Machine-learning estimates for possibly hypothetical materials (not calculations).

compound; symmetry; case; theory; remark; result
MgB2O4; Pbcn; at 300 K; ML-DFT-r2SCAN; -; κ_lat without phonon-isotope scattering 6.8 W/mK
orthorhombic BeO (beryllium oxide); Cmce; hydrogen at an interstitial site (H_i); an ML model of the study of a defect (r2SCAN+rVV10, against HSE06's band edges); further charges may be stable; defect formation energy E_f (EF at midgap, most favorable chemical potentials) 3.23 eV
monolayer MoSe2 on Mo(110); -; -; ML-r2SCAN+rVV10 with HSE06 band edges; this method failed a lab check; electron Schottky barrier 0.76 eV
cubic Mg4GePbO8; Fd-3m; neutral missing oxygen atom (V_O), under oxygen-rich conditions; ML-DFT-r2SCAN; -; energy of formation 2.99 eV
orthorhombic Ge3Cu2Si3; Cmcm; -; ML-DFT-r2SCAN; -; shear modulus 49 GPa
CaAu5 on 6H-SiC(0001); -; -; ML-r2SCAN with HSE06 band edges; this method failed a lab check; electron Schottky barrier 1.31 eV
rhombohedral Sr6Hf4Cu15Sn3Sb10; R3m; -; ML-r2SCAN+rVV10; -; predicted bandgap energy 0.00 eV
Yb2Co(SO4)2(SeO3)2; P-1; -; ML-r2SCAN+U; -; hole eff. mass 11.6 m₀
orthorhombic EuTi2ZnAs3; Pma2; -; ML-DFT-r2SCAN; -; predicted bandgap energy 0.00 eV
tetragonal CsNaCa4Hf2Ti2O14; P4/n; -; ML-DFT-r2SCAN; -; r2SCAN electronic dielectric constant 3.82
tetragonal MnCo5Ga2; P4/mmm; -; ML-DFT-r2SCAN; -; shear modulus 96 GPa
(001) tetragonal BaAgAu2In surface; I-4m2; -; ML-DFT-r2SCAN; -; E_vac − EF 2.66 eV
monoclinic Ba5PN5; C2/m; -; ML-DFT-r2SCAN; -; bulk elastic modulus 45.3 GPa
tetragonal Zn2AuInTe4; I-4; -; ML-r2SCAN+rVV10; -; enthalpy of formation -0.37 eV atom⁻¹
(012) triclinic K4CuC2N7O8 surface; P1; from the bulk band edges; ML-DFT-HSE06; -; E_vac − E_VBM 5.86 eV
monoclinic Ni2Ge3O8; C2/m; -; ML-DFT-r2SCAN; -; effective mass of electrons 0.36 m₀
Cl in Al at 400 K; -; -; ML-DFT-r2SCAN; -; grain boundary segregation free energy -1.40 eV
monoclinic Ag3Bi4; C2/m; -; ML-DFT-r2SCAN; -; bulk elastic modulus 58 GPa
Ti9FeCo3P6; C2/c; -; ML-DFT-r2SCAN; -; shear modulus 105 GPa
Pd3Sr/ZrO2, interfacial oxygen 2 nm⁻²; -; -; ML-DFT-r2SCAN; a learned potential made the glass; unrelaxed W_sep 2.67 J/m2
Ag0.5Na0.5TaO3/KNbO3, strained to SrTiO3 (001); -; -; an ML model of a dielectric-dependent hybrid + SOC; this method failed a lab check; conduction band offset (KNbO3 relative to Na0.5Ag0.5TaO3) -1.02 eV
monoclinic BiSb2Se5; P2/c; -; ML-DFT-r2SCAN; -; electrical resistivity at 300 K 141 μΩ·cm
CsRbTeH8O; C2; -; ML-DFT-HSE06; -; high-frequency dielectric constant 2.78
tetragonal AgMg2AlS4; I-42m; -; ML-r2SCAN+rVV10; -; shear modulus 20.4 GPa